Estimates for ideal, clean interfaces

P63/mmc Os(10-10) on Fm-3m MgS(100) / estimated r2SCAN+rVV10 (remark: this method failed a lab check: work of separation) / W_sep: 1.38 J m-2
film of potassium (100) (Im-3m) on molybdenum trioxide (100) (Pnma) / estimated r2SCAN+rVV10 (remark: this method failed a lab check: work of separation) / W_sep: 2.57 J m-2
P63/mmc Os(10-10) on Cmcm ScGe(001) / estimated r2SCAN+rVV10 / W_sep: 3.56 J m-2
film of LuNiSb (110) (F-43m) on K3OI (110) (Pm-3m) / estimated r2SCAN+rVV10 / W_sep: 0.83 J m-2
Re(0001) on PtCoO2(11−20) (delafossite structure) / estimated r2SCAN+rVV10 (remark: this method has passed no lab check, and failed one on pairs that react) / W_sep: 3.16 J m-2
film of indium (101) (I4/mmm) on thorium diselenide (101) (Pnma) / estimated r2SCAN+rVV10 (remark: this method failed a lab check: work of separation) / W_sep: 0.51 J m-2
film of aluminum antimonide (100) (F-43m) on barium zirconate (100) (Pm-3m) / estimated r2SCAN+rVV10 / W_sep: 1.64 J m-2
P63/mmc Sm(0001) on P4/mmm NbIr(101) / estimated r2SCAN+rVV10 / W_sep: 3.49 J m-2
film of pentamolybdenum trisilicide (110) (I4/mcm) on silica (100) (P41212) / estimated r2SCAN+rVV10 (remark: this method failed a lab check: work of separation) / W_sep: 2.64 J m-2
film of magnesium diboride (10-10) (P6/mmm) on KNdTe2 (0001) (R-3m) / estimated r2SCAN+rVV10 (remark: this method failed a lab check: work of separation) / W_sep: 0.41 J m-2
F-43m ZnTe(110) on Pbcn CaB2O4(001) / estimated r2SCAN+rVV10 / W_sep: 0.36 J m-2
film of niobium-germanium (100) (Pm-3n) on strontium orthotitanate (001) (I4/mmm) / estimated r2SCAN+rVV10 (remark: this method failed a lab check: work of separation) / W_sep: 1.45 J m-2
P63/mmc Ti3AlC2(0001) on P41212 TeO2(100) / estimated r2SCAN+rVV10 (remark: this method failed a lab check: work of separation) / W_sep: 6.12 J m-2
film of SrGd2O4 (001) (Pnma) on SnF3 (110) (Fm-3m) / estimated r2SCAN+rVV10 / W_sep: 1.24 J m-2
film of bismuth (0001) (R-3m) on KHoS2 (0001) (R-3m) / estimated r2SCAN+rVV10 (remark: this method failed a lab check: work of separation) / W_sep: 0.24 J m-2
film of BiTi8O7 (010) (Cmmm) on potassium peroxide (111) (Cmce) / estimated r2SCAN+rVV10 (remark: this method failed a lab check: work of separation) / W_sep: 0.5 J m-2